{"formula": "Ca2Cu5F14", "sg": "C2/c, #15", "xc": "ML-r2SCAN meta-GGA", "gap slope with pressure [meV/GPa]": -22}
{"formula": "Ca2P2O7 (dicalcium pyrophosphate)", "sg": "C2/m, #12", "xc": "ML-r2SCAN meta-GGA", "gap slope with pressure [meV/GPa]": 49}
{"formula": "CaSc2O4 (calcium scandium oxide)", "sg": "I4/mcm, #140", "xc": "ML-r2SCAN meta-GGA", "gap slope with pressure [meV/GPa]": -1}
{"formula": "AlSbO3", "sg": "R-3, #148", "xc": "ML-r2SCAN meta-GGA", "gap slope with pressure [meV/GPa]": -140}
{"formula": "CsRb2PaO4", "sg": "Pna2_1, #33", "xc": "ML-r2SCAN meta-GGA", "gap slope with pressure [meV/GPa]": 63}
{"formula": "In7O10", "sg": "R32", "xc": "ML-r²SCAN+rVV10", "gap slope with pressure [meV/GPa]": 23}
{"formula": "BaGeV2O8", "sg": "C2/m", "xc": "ML-r2SCAN meta-GGA", "gap slope with pressure [meV/GPa]": 26}
{"formula": "Ca3MoO6", "sg": "R-3c, #167", "xc": "ML-r²SCAN+U", "gap slope with pressure [meV/GPa]": 10}
{"formula": "Ba5Tm8C4O21", "sg": "I4/m", "xc": "ML-r2SCAN meta-GGA", "remark": "4f levels left out", "gap slope with pressure [meV/GPa]": -7}
{"formula": "GaScV2O6", "sg": "R3, #146", "xc": "ML-r²SCAN+U", "gap slope with pressure [meV/GPa]": -6}
{"formula": "Zn2Ta6O15(TeO3)2", "sg": "C2/m, #12", "xc": "ML-r2SCAN meta-GGA", "gap slope with pressure [meV/GPa]": 24}
{"formula": "α-manganese(II) orthogermanate", "xc": "ML-r²SCAN+U", "gap slope with pressure [meV/GPa]": -6}
{"formula": "Si15C12N4", "sg": "I-43m", "xc": "ML-r2SCAN meta-GGA", "gap slope with pressure [meV/GPa]": 0}
{"formula": "RbAuInGaSe4", "sg": "F222, #22", "xc": "ML-r²SCAN+rVV10", "gap slope with pressure [meV/GPa]": -5}
{"formula": "Ba2TaMoO6", "sg": "C2/m", "xc": "ML-r²SCAN+U", "gap slope with pressure [meV/GPa]": -23}
{"formula": "Li2NbF6", "sg": "P-31m, #162", "xc": "ML-r2SCAN meta-GGA", "gap slope with pressure [meV/GPa]": -6}
{"formula": "Al4(P2S6)3", "sg": "C2, #5", "xc": "ML-r²SCAN+rVV10", "gap slope with pressure [meV/GPa]": -34}
{"formula": "Y2ZnS4 thiospinel", "xc": "ML-r2SCAN meta-GGA", "gap slope with pressure [meV/GPa]": -20}
{"formula": "CuYSnTe3", "sg": "Cmcm, #63", "xc": "ML-r²SCAN+rVV10", "gap slope with pressure [meV/GPa]": -30}
{"formula": "SrYS3", "sg": "C2/m, #12", "xc": "ML-r2SCAN meta-GGA", "gap slope with pressure [meV/GPa]": -37}
{"formula": "Mg2Si3O8", "sg": "C2/m, #12", "xc": "ML-r2SCAN meta-GGA", "gap slope with pressure [meV/GPa]": 56}
{"formula": "Ca2ZnAs2", "sg": "P-62m, #189", "xc": "ML-r2SCAN meta-GGA", "gap slope with pressure [meV/GPa]": 16}
{"formula": "C5H5BrZnN3O2", "sg": "P2/c", "xc": "ML-r²SCAN+rVV10", "gap slope with pressure [meV/GPa]": -36}
{"formula": "melilite-type Sr2ZnGe2OS6", "xc": "ML-r2SCAN meta-GGA", "gap slope with pressure [meV/GPa]": 50}
{"formula": "Lu3TaO7", "sg": "C222_1, #20", "xc": "ML-r2SCAN meta-GGA", "gap slope with pressure [meV/GPa]": -9}
{"formula": "TiRuS4", "sg": "Pc, #7", "xc": "ML-r2SCAN meta-GGA", "gap slope with pressure [meV/GPa]": -26}
{"formula": "Ba(SO3)F", "sg": "P2_1/c, #14", "xc": "ML-r2SCAN meta-GGA", "gap slope with pressure [meV/GPa]": 39}
{"formula": "NdTa3O9", "sg": "P2_1/m, #11", "xc": "ML-r2SCAN meta-GGA", "remark": "4f levels left out", "gap slope with pressure [meV/GPa]": 28}
{"formula": "KH2PO2 (potassium phosphinate)", "sg": "C2/c, #15", "xc": "ML-r2SCAN meta-GGA", "gap slope with pressure [meV/GPa]": 59}
{"formula": "ScYS3", "sg": "P21/m", "xc": "ML-r²SCAN+rVV10", "gap slope with pressure [meV/GPa]": -45}
{"formula": "Sr2ScAsO6", "sg": "Fm-3m, #225", "xc": "ML-r2SCAN meta-GGA", "gap slope with pressure [meV/GPa]": 48}
{"formula": "CaNbVO6", "sg": "P31", "xc": "ML-r2SCAN meta-GGA", "gap slope with pressure [meV/GPa]": 1}